Formula & Theory & Remark & Result \\
\hline
Al0.6875Ga0.3125Sb/In0.4375Al0.5625As0.6875Sb0.3125 on In0.375Al0.625As(001) & ML-HSE06+SOC & this method failed a lab check & conduction band offset (In$_{0.4375}$Al$_{0.5625}$As$_{0.6875}$Sb$_{0.3125}$ relative to Al$_{0.6875}$Ga$_{0.3125}$Sb) -0.10 eV \\
Al$_{0.6875}$Ga$_{0.3125}$As$_{0.1875}$P$_{0.8125}$/GaAsP (P fraction 0.125) interface grown on GaAs(001) & ML-HSE06+SOC & this method failed a lab check & conduction band offset (GaAs$_{0.875}$P$_{0.125}$ relative to Al$_{0.6875}$Ga$_{0.3125}$As$_{0.1875}$P$_{0.8125}$) 0.18 eV \\